Estimates from a network trained on simulations for possibly hypothetical materials

Rb2SeBr6 (Fm-3m), (211)-oriented surface, from the bulk band edges; ML-r2SCAN+rVV10; valence band maximum below the vacuum level 6.49 eV
SnO2 (P43212), (001)-oriented surface, from the bulk band edges; ML-HSE06 hybrid DFT; valence band maximum below the vacuum level 8.99 eV
ZrMo2O8 (C2/c), (001)-oriented surface, from the bulk band edges; ML-HSE06 hybrid DFT; valence band maximum below the vacuum level 9.19 eV
KCaBr3 (Pnma), (100)-oriented surface, from the bulk band edges; ML-HSE06 hybrid DFT; valence band maximum below the vacuum level 8.06 eV
Ac4FeS7 (C2/m), (010)-oriented surface, from the bulk band edges; ML-r2SCAN meta-GGA; valence band maximum below the vacuum level 4.27 eV
Sc2O3 (C2/m), (001) surface, from the bulk band edges; ML-HSE06 hybrid DFT; valence band maximum below the vacuum level 7.53 eV
Ra2CdNpO6 (Fm-3m), (111)-oriented surface, from the bulk band edges; ML-HSE06 hybrid DFT; valence band maximum below the vacuum level 5.19 eV
Ba2ZrSnO6 (Fm-3m), (100)-oriented surface, from the bulk band edges; ML-HSE06 hybrid DFT; valence band maximum below the vacuum level 5.85 eV
TlScHfSe4 (P-1), (100)-oriented surface, from the bulk band edges; ML-HSE06 hybrid DFT; valence band maximum below the vacuum level 4.82 eV
Pb4FeO6 (R-3c), (11-20)-oriented surface, from the bulk band edges; ML-r2SCAN meta-GGA; valence band maximum below the vacuum level 4.56 eV
MnO (P63mc), (11-20)-oriented surface, from the bulk band edges; ML-r2SCAN meta-GGA; valence band maximum below the vacuum level 4.46 eV
K2Ni2(SO4)3 (P213), (100) surface, from the bulk band edges; ML-r2SCAN+U; valence band maximum below the vacuum level 7.09 eV